{"compound": "Ta5CrRh4", "space_group": "P4/mmm, #123", "method": "ML-r2SCAN meta-GGA", "interband ε2 (1.25 eV)": 29}
{"compound": "Y3Te2", "space_group": "I4/mmm", "method": "ML-r2SCAN+rVV10", "reflectance (dip in reflectance) [%]": 25}
{"compound": "La3Cu2Al7", "space_group": "R-3m, #166", "method": "ML-r2SCAN meta-GGA", "absorption of a small sphere in water (400 to 700 nm) [μm²/μm³]": 12}
{"compound": "CdZnSi2P4", "space_group": "I-4", "system": "Li on Zn's site, in the growth that favours it most", "method": "ML-r2SCAN with HSE06 band edges", "remark": "further charges may be stable", "formation energy with Fermi level at valence band top (charge 0) [eV]": 1.3}
{"compound": "CaSeO4", "space_group": "I-4", "method": "ML-r2SCAN meta-GGA", "longitudinal sound speed [km/s]": 3.8}
{"compound": "MgSnTe2", "space_group": "P3m1", "method": "ML-r2SCAN+rVV10", "cohesive energy with spin-orbit coupling [eV/atom]": 2.9}
{"compound": "interface of AlP with Al0.75Ga0.25As0.875Sb0.125 grown on InP(001)", "method": "ML-HSE06+SOC", "estimated second layer's gap [eV]": 1.5}
{"compound": "InCrFe2O6", "space_group": "C2/c, #15", "method": "ML-r2SCAN+U", "magnetisation [T]": 0.01}
{"compound": "Sc4NbRu5", "space_group": "P4/mmm, #123", "method": "ML-r2SCAN meta-GGA", "wavelength (dip in reflectance) [nm]": 479}
{"compound": "AcFeGe2O7", "space_group": "P21/c, #14", "method": "ML-r2SCAN+U", "largest atomic moment [μB]": 4}
{"compound": "K3Dy2LaSe6", "space_group": "C2/m", "method": "ML-r2SCAN+rVV10", "remark": "4f levels left out", "estimated least direct gap [eV]": 2.9}
{"compound": "Sr2PdPt7", "space_group": "P-4m2", "method": "ML-r2SCAN meta-GGA", "cohesive energy with spin-orbit coupling [eV/atom]": 5.0}
{"compound": "Y6ThCuBr10Cl4", "space_group": "P-1", "method": "ML-r2SCAN+rVV10", "elastic constant (C66) [GPa]": 14}
{"compound": "K2Al2O(PO4)2", "space_group": "P-1, #2", "method": "ML-r2SCAN meta-GGA", "r2SCAN gap without the coupling [eV]": 5.7}
{"compound": "FrNpF6", "space_group": "R-3, #148", "method": "ML-r2SCAN meta-GGA", "electron mass (in the ab plane) [m_e]": 40}
{"compound": "Pb2Ta2O7", "space_group": "Fd-3m", "method": "ML-r2SCANh", "volume [Å³ per atom]": 14}